Sc₁₂Os₆Sb in C2/m by ML-r²SCAN => elastic constant C11 157 GPa
Er3Au3Sb4 in I-43d by ML-r²SCAN => elastic constant C11 148 GPa
MnFeAs₂ in Pmc2₁ by ML-r²SCAN => elastic constant C11 144 GPa
Sc₁₀AlCo₂Ir in P-6 by ML-r²SCAN => elastic constant C11 111 GPa
NaPtUSe3 in Cmcm by ML-r²SCAN => elastic constant C11 86 GPa
Na₂TeO₃ in P2₁/c by ML-r²SCAN => elastic constant C11 78 GPa
Hf3Zr4Mn18Zn2Pd9 in Pmm2 by ML-r²SCAN => elastic constant C11 194 GPa
TiMoC₂ in R-3m by ML-r²SCAN => elastic constant C11 579 GPa
Ba₂BiSbS₆ in Cmc2₁ by ML-r²SCAN => elastic constant C11 72 GPa
Ga2TeSe2 in I41md by ML-r2SCAN+rVV10 and r2SCAN => elastic constant C11 64 GPa
Bi(TeO₃)Cl in Pnma by ML-r²SCAN => elastic constant C11 55 GPa
Ba₂Bi₂O₅ in P2₁/c by ML-r²SCAN => elastic constant C11 90 GPa